BaAgScS3 (P21/m) by ML-r2SCAN+rVV10 → mean electron effective mass 0.62 electron masses
As3 Fr1 H1 O10 Pr1 (P-1, no. 2) by ML-r²SCAN → mean electron effective mass 0.52 electron masses
Co1 O8 Sr2 V2 (Cmce, no. 64) by ML-r2SCAN+U → mean electron effective mass 4.7 electron masses
K1 Mg2 P3 Zn2 (Cm, no. 8) by ML-r²SCAN → mean electron effective mass 0.36 electron masses
EuMn(CO3)2 (R-3) by ML-r2SCAN+U → mean electron effective mass 1.34 electron masses
Ga1 Na3 O5 Si1 (Pna21, no. 33) by ML-HSE06 with spin-orbit coupling where it matters, over all directions → mean electron effective mass 0.45 electron masses
EuSrH2Br2 (P4mm) by ML-r²SCAN → mean electron effective mass 0.59 electron masses
Co2 Nd2 O3 Se2 (I4/mmm, no. 139) by ML-r²SCAN → mean electron effective mass 9.5 electron masses
Mn3 O38 Sr1 Ti18 (P-1, no. 2) by ML-r2SCAN+U → mean electron effective mass 12.6 electron masses
BaY2CoO5 (P21/c) by ML-r2SCAN+U → mean electron effective mass 4.1 electron masses
Br6 Cs2 Na1 U1 (Fm-3m, no. 225) by ML-r2SCAN+U → mean electron effective mass 1.51 electron masses
Cu1 Sb3 Se5 (P1, no. 1) by ML-r²SCAN → mean electron effective mass 0.42 electron masses